We take the ML-estimated indentation hardness of Mn2.68Pt0.32In to be 368 HV.